Predictions of a model fitted to DFT for real and hypothetical materials (not simulated directly)

Calculations on a F_i center in monoclinic Ba3SbF3 (space group P2_1/m, no. 11) with ML-r2SCAN with HSE06 band edges (remark: further charges may be stable) yield an acceptor ionization energy (0/-1) of 0.32 eV. With ML-DFT-r2SCAN, we obtain for tetragonal Ga3Cu13Sn3Rh13 (space group P422, no. 89) an estimated bandgap energy of 0.00 eV. Calculations on AlGaN2(100) [wurtzite (11-20)] covered by Ti3Se4(10-10) with ML-r2SCAN+rVV10 with HSE06 band edges (remark: this method failed a lab check) yield an Ec − EF at the interface of 1.63 eV. With ML-DFT-r2SCAN, we obtain for amorphous (Y2O3)0.484(SiO2)0.387(Al2O3)0.129 (remark: a learned potential made the glass) an ε(0) of 13.3.